Properties predicted by machine learning for known or invented materials:

1. Mg2CdZn2Te5 (space group I-4m2), Mn-for-Mg substitution: ML-HSE06 (remark: further charges may be stable) E(0/-) - E_VBM 2.3 eV
2. Au (space group Fm-3m), dilute Se solute: ML-r²SCAN solution enthalpy referenced to the pure solute element 1.0 eV